Machine-learning estimates, not calculations

When interstitial Cu next to interstitial K in HfO2 (Pca21) is calculated with ML-estimated HSE06 hybrid DFT, the pair binding energy (positive means attraction) for neutral pair from neutral constituents is 1.56 eV.

When a Na_{i}-Sn_{Ga} pair in GaN is calculated with estimated HSE06 hybrid DFT, the pair binding energy (positive means attraction) for Sn_{Ga} (q = +1) + Na_{i} (q = +1) + 2 e⁻ -> (Sn_{Ga}-Na_{i}) (q = 0) is -0.21 eV.